Learned estimates of DFT results for materials that may not exist:

With ML-DFT-r2SCAN, we obtain for rhombohedral PrOF an average lattice thermal conductivity κ_L at room temperature without isotope scattering (Boltzmann transport equation, r2SCAN) of 7.8 W/(m K). Calculations on a-Se0.81Te0.16As0.03 with ML-r²SCAN+rVV10 (remark: a learned potential made the glass) yield a ΔE_f of 0.10 eV atom⁻¹.